| Crystal | Symmetry | Functional | Enthalpy of formation [eV atom⁻¹] |
|---|---|---|---|
| Cu6LuNi9O24 | Im-3, cubic | ML-r2SCAN+U | -1.05 |
| Co7Si2Sr3 | P4/nmm, tetragonal | ML-DFT-r2SCAN | -0.10 |
| O11ScV3Zn2 | P-1, triclinic | ML-r2SCAN+U | -2.46 |
| Al3LuS6 | R3, rhombohedral | ML-DFT-r2SCAN | -1.46 |
| Au2CF6O2Ru | P212121, orthorhombic | ML-DFT-r2SCAN | -1.40 |
| Ni2ORhZn | P4/mmm, tetragonal | ML-DFT-r2SCAN | -0.43 |
| Ga3Rh2Sr | P6/mmm, hexagonal | ML-DFT-r2SCAN | -0.66 |
| AuNiSi2 | P-3m1, trigonal | ML-DFT-r2SCAN | -0.21 |
| AlLiO3Rb2 | C2/m, monoclinic | ML-DFT-r2SCAN | -2.26 |
| SiTi2 | Cmcm, orthorhombic | ML-DFT-r2SCAN | -0.62 |
| BiNbO5 | Immm, orthorhombic | ML-r2SCAN+rVV10 | -1.83 |
| Pd13Zn3 | I4/mmm, tetragonal | ML-DFT-r2SCAN | -0.25 |